Values estimated by a neural network for materials that may not exist (not calculations).

ML-r2SCAN meta-GGA run on barium osmium oxide Ba2OsO6 in Fm-3m, (110) slab finished: surface energy = 0.46 J/m^2
ML-r2SCAN meta-GGA run on CaTbGd4 in Imm2, (051) surface finished: vacuum work function = 3.12 eV
ML-r2SCAN meta-GGA run on ZrInGaO5 in Pnma finished: shear modulus of elasticity = 63 GPa
ML-r2SCAN meta-GGA run on Ge1 Mn1 O2 in Pna21, (Mn_Ge + Ge_Mn) defect complex, charge: 0 finished: close anti-site pair energy = 1.25 eV
ML-r2SCAN meta-GGA run on Ba-Gd-Zn-Sn compound BaGdZn2Sn2 in P-3m1, (10-12) slab finished: vacuum work function = 3.53 eV
ML-RPBE run on Ni-Ga-Ta compound Ni4GaTa3 in P4/mmm, (110) slab finished: RPBE ΔE_ads(*H) = -0.72 eV
ML-r2SCAN meta-GGA run on barium bismuth oxide Ba3Bi4O12 in Pmm2 finished: predicted E_gap = 0.00 eV
ML-r2SCAN+rVV10 with HSE06 band edges run on CuPd(110) on CaO(110) (rock salt structure) finished: electron Schottky barrier = 2.59 eV
ML-r2SCAN meta-GGA run on Au4 In3 Sn2 Y1 Zr2 in Fm-3m, (111) slab finished: vacuum work function = 4.19 eV
ML-r2SCAN+rVV10 with HSE06 band edges run on SiGe(110) with a ZrMo2(110) overlayer (remark: this method failed a lab check) finished: electron Schottky barrier = 0.68 eV
ML-r2SCAN meta-GGA run on SnCrNbO6 in Cm finished: effective mass (holes) = 7.5 m_0
ML-r2SCAN+rVV10 with HSE06 band edges run on cubic ZnS(110) with a Ti2Se(100) overlayer (remark: this method failed a lab check) finished: electron Schottky barrier = 0.91 eV
ML-r2SCAN with HSE06 band edges run on MoIr3 on Ge(001) (remark: this method failed a lab check) finished: electron Schottky barrier = 0.58 eV
ML-r2SCAN+rVV10 run on amorphous Ge70Ir30 oxide (remark: a learned potential made the glass) finished: formation energy = -1.67 eV atom⁻¹
ML-r2SCAN meta-GGA run on Sr-Pd-In compound Sr3Pd8In in R3m finished: ΔHf = -0.58 eV atom⁻¹
ML-r2SCAN meta-GGA run on amorphous SiO2/HfO2 with an oxide layer of 50% Nb and 50% Te (remark: a learned potential made the glass; this method failed a lab check; the HfO2 is largely crystalline) finished: shift in threshold voltage = -0.635 V
ML-r2SCAN meta-GGA run on Y-Rh-Zn-Ga compound Y2Rh4ZnGa3 in P-4m2 finished: Drude plasma frequency = 3.91 eV
ML-r2SCAN+rVV10 run on Br1 Cl1 Cs1 Li1 in Cmcm finished: electron band mass = 0.40 m_0
ML-HSE06 + SOC run on In0.5Ga0.5As/Al0.0625Ga0.9375As0.125Sb0.875 heterojunction on a (001) In0.25Al0.75As substrate (remark: this method failed a lab check) finished: ΔEc (Al0.0625Ga0.9375As0.125Sb0.875 relative to In0.5Ga0.5As) = 0.71 eV
ML-r2SCAN meta-GGA run on cadmium niobium oxide Cd3Nb2O8 in C2/c finished: shear modulus of elasticity = 29.3 GPa
ML-r2SCAN meta-GGA run on Lu-Au-Zn compound Lu2AuZn in Fm-3m, neutral Zn vacancy, Zn-rich finished: ΔEf = 1.11 eV
an ML model of the study of a defect (r2SCAN, against HSE06's band edges) run on Ge3Si in P-4m2, Ga on Si's site (remark: further charges may be stable) finished: defect formation energy at mid-gap under the most favorable growth conditions = -0.14 eV
ML-r2SCAN+rVV10 run on Ta27C73 glass (at.%, 3.004 g/cc) (remark: a learned potential made the glass) finished: formation energy = 0.34 eV atom⁻¹
ML-GGA-PBEsol run on Al-Nb-W compound AlNbW2 in Fm-3m, (100) slab finished: vacuum work function = 4.08 eV